## Sn<sub>2</sub>AlSb (space group I-42d, #122)
ML-r²SCAN+rVV10 results
mean sound speed: 2.55 km/s

## Y5Ca4Zn4 (space group I4/m)
ML-r²SCAN results
absorption of a small sphere in water (400 to 700 nm): 30.0 μm²/μm³